Estimates, from a fitted model

Columns: ML-estimated band-gap energy [eV]; ML-estimated enthalpy of formation [eV per atom]; ML-estimated indentation hardness [GPa]
Al0.07In0.93As 0.57 -0.31 3.84
InCsSiSe4 2.72 -0.9 1.76
Cu2.05Mn0.98Sn0.297Si0.693Se4 (I-42m) 1.76 -0.49 2.50
La3CoIn0.5Cu0.5S7 (P63) 1.45 -1.8 3.84
AsS0.99O0.01 2.34 -0.17 0.62
Zn0.8Fe0.2S 2.63 -0.9 2.62
AgLaTeS 1.77 -1.4 1.67
Ca0.96Sr0.04F2 11.24 -4.2 1.78